Formula  Symmetry  System  Method  Remark  Result
MgSb2As4  Pnma, no. 62  -  ML-HSE  -  net magnetization 0.000 μ_B/atom
Rb2AgS3C3N3  P21/c, no. 14  -  ML-r2SCANh  -  net magnetization 0.000 μ_B/atom
HfZr6Tc7O18  I-42d  -  ML-r²SCAN  -  universal anisotropy index (5G_V/G_R + K_V/K_R − 6) 0.55
Sr2RhCu6Sc  C2/m  -  ML-r²SCAN  -  ε_2^inter(1.25 eV) 24.3
HgBe2Y2Si2O10  P21/c, no. 14  -  ML-r2SCAN+U shifted to the HSE06 gap  -  Δn(589 nm) 0.057
Cu(111) deposited on Ta2C(01−11) (anti-CdI2 type)  -  -  ML-r2SCAN+rVV10  this method failed a lab check  wetting angle 34 °
Ru2RbKO8  P21/c, no. 14  for T = 300 K  ML-r²SCAN  -  lattice thermal diffusivity α_L 0.337 mm²/s
Ru5Pd2Mg4  P2/m, no. 10  -  ML-r²SCAN  -  reflectivity at 650 nm 65.7 %
Zn4Ti3CoSr2  P-4m2, no. 115  -  ML-r²SCAN  -  square root of the mean-square Fermi velocity 2.45 ×10⁵ m/s
PdGeS  Pca21, no. 29  -  ML-r²SCAN  -  ε_2^inter(2 eV) 25.5
ScAg3O3  P-3m1, no. 164  -  ML-r²SCAN  -  mean atomic volume 13.7 A^3/atom
Si2SnN  P63/mmc, no. 194  -  ML-r²SCAN  -  total DOS at the Fermi energy 0.205 per eV per atom